Estimates for ideal, clean interfaces

When the HfGeTe₄ (010) (Cmc2₁)/SrF₂ (110) (Fm3̄m) interface is calculated with ML-predicted r2SCAN+rVV10, the work of separation (WoS) is 0.2 J/m2.